These calculated values have been blurred a little, so none is exact

{"compound": "wurtzite GaN", "system": "Zn_Ga–V_Ga pair", "method": "approximate HSE", "remark": "Zn_Ga–v_Ga can rearrange into a lower defect", "transition level ε(2−/3−) measured from the VBM [eV]": 2.13}
{"compound": "fluorite-type CaF2", "space_group": "Fm-3m, No. 225", "system": "interstitial Sb (Sb_i) diffusion, 3+ charge state", "method": "approximate r²SCAN", "remark": "4 of the search's elastic bands or relaxations gave no result, which could hide a lower path; r2SCAN's barrier changed by -0.60 eV from the smaller supercell to the larger, so it may not be converged in the cell's size", "barrier to long-range migration in three dimensions [eV]": 2.07}
{"compound": "4H-SiC", "space_group": "P63mc", "system": "N on C's site next to P on C's site", "method": "approximate HSE", "Eb (N_C^1+ + P_C^1+ → (N_C–P_C)^2+, positive means attraction) [eV]": -0.46}
{"compound": "α-quartz SiO2", "system": "N_O–N_O pair", "method": "approximate HSE", "remark": "the host may rearrange around N_O–N_O(0); N_O–N_O(0) may not be converged", "transition level ε(0/1−) measured from the VBM [eV]": 4.6}
{"compound": "HfO2", "space_group": "Pca2_1, No. 29", "system": "In_Hf defect", "method": "approximate HSE", "remark": "the host may rearrange around In_Hf(+1)", "transition level ε(1+/0) measured from the VBM [eV]": 0.31}
{"compound": "zinc-blende AlAs", "space_group": "F-43m, No. 216", "system": "interstitial C (C_i) diffusion, 2- charge state", "method": "approximate r²SCAN", "barrier to long-range migration in three dimensions [eV]": 1.43}
{"compound": "HfSiO4", "space_group": "I41/amd", "system": "Al on Si's site next to La on Hf's site", "method": "approximate HSE", "remark": "Al_Si–La_Hf can rearrange into a lower defect", "Eb (p-type limit, EF = Ev, positive means attraction) [eV]": -0.13}
{"compound": "diamond-cubic C", "space_group": "Fd-3m, No. 227", "system": "interstitial Al (Al_i) diffusion, 3+ charge state", "method": "approximate r²SCAN", "barrier to long-range migration in three dimensions [eV]": 1.74}
{"compound": "rutile SnO2", "space_group": "P4_2/mnm, No. 136", "system": "Nb_Sn–V_Sn pair", "method": "approximate HSE", "remark": "the host may rearrange around Nb_Sn–v_Sn(0); Nb_Sn–v_Sn can rearrange into a lower defect; the host may rearrange around v_Sn(-1); v_Sn can rearrange into a lower defect", "Eb (Nb_Sn^1+ + V_Sn^1- → (Nb_Sn–V_Sn)^0, positive means attraction) [eV]": 2.19}
{"compound": "diamond cubic Si", "space_group": "Fd-3m", "system": "Au on Si's site next to interstitial Li", "method": "approximate HSE", "transition level ε(1+/0) measured from the VBM [eV]": 0.26}
{"compound": "antiferrodistortive SrTiO3", "system": "Na_Sr–V_Sr pair", "method": "approximate HSE", "remark": "sensitive to the host's soft mode; the perfect host can distort, which the reference lacks", "Eb (Na_Sr^1- + V_Sr^2- → (Na_Sr–V_Sr)^3-, positive means attraction) [eV]": -0.33}
{"compound": "A-La2O3", "system": "Ge_La–V_La pair", "method": "approximate HSE", "remark": "Ge_La–v_La can rearrange into a lower defect", "Eb (EF = Ev + Eg/2, positive means attraction) [eV]": 0.78}
{"compound": "β-Ga2O3", "space_group": "C2/m", "system": "C on O's site next to F on O's site", "method": "approximate HSE", "Eb (C_O^0 + F_O^1+ → (C_O–F_O)^1+, positive means attraction) [eV]": 0.04}
{"compound": "ZB GaAs", "system": "Cu_Ga–Sn_Ga pair", "method": "approximate HSE", "transition level ε(0/1−) measured from the VBM [eV]": 0.15}
{"compound": "m-ZrO2", "system": "C_O–Sr_Zr pair", "method": "approximate HSE", "Eb (C_O^0 + Sr_Zr^2- → (C_O–Sr_Zr)^2-, positive means attraction) [eV]": 0.56}
{"compound": "3C-GaP", "system": "V_P–H_i pair", "method": "approximate HSE", "remark": "v_P–H_i can rearrange into a lower defect", "transition level ε(2+/0) measured from the VBM [eV]": 0.82}